Learned estimates of DFT results for possibly hypothetical materials (not first-principles results):

| crystal | functional | remark | Young modulus [GPa] |
|---|---|---|---|
| amorphous Hf47As14Te39 | ML-r²SCAN+rVV10 | a learned potential made the glass | 57 |
| amorphous Nb43Te40Ti17 oxide | ML-r²SCAN+rVV10 | a learned potential made the glass | 64 |
| amorphous Zr47Ba37Hf16 oxide | ML-r²SCAN+rVV10 | a learned potential made the glass | 79 |
| amorphous Co64Ta21Fe15 | ML-r²SCAN | a learned potential made the glass; the modulus is about 15% above a fully relaxed glass's | 169 |
| amorphous Al37Hf33Ba30 oxide | ML-r²SCAN+rVV10 | a learned potential made the glass | 82 |
| Si24.2Sc12.3Lu4.5O29.5N29.5 glass | ML-r²SCAN+rVV10 | a learned potential made the glass | 144 |
| glassy iron-boron-phosphorus (76 at.% Fe, 20 at.% B and 4 at.% P) | ML-r²SCAN | a learned potential made the glass; the modulus is about 15% above a fully relaxed glass's | 175 |
| amorphous In91Hf9 oxide | ML-r²SCAN+rVV10 | a learned potential made the glass | 112 |
| glassy iron-nickel-phosphorus (51 at.% Fe, 32 at.% Ni and 17 at.% P) | ML-r²SCAN | a learned potential made the glass; the modulus is about 15% above a fully relaxed glass's | 136 |
| amorphous Ta54Bi26Al15Ti5 oxide | ML-r²SCAN+rVV10 | a learned potential made the glass | 81 |
| germanium-arsenic-tellurium glass (25 at.% Ge, 33 at.% As and 42 at.% Te) | ML-r²SCAN+rVV10 | a learned potential made the glass | 24.5 |
| Ti-doped ZnO glass (14 cation % Ti) | ML-r²SCAN+rVV10 | a learned potential made the glass | 92 |
| amorphous Si35N31C27O7 at 2.773 g/cm³ | ML-r²SCAN+rVV10 | a learned potential made the glass | 229 |
| Ta/Ge-doped Al2O3 glass (19 cation % Ta and 3 cation % Ge) | ML-r²SCAN+rVV10 | a learned potential made the glass | 144 |
| zirconium-nitrogen-hydrogen glass (20 at.% Zr, 29 at.% N and 51 at.% H, mass density 1.892 g cm⁻³) | ML-r²SCAN+rVV10 | a learned potential made the glass | 90 |
| amorphous Si85La15 oxynitride with 44% N | ML-r²SCAN+rVV10 | a learned potential made the glass | 127 |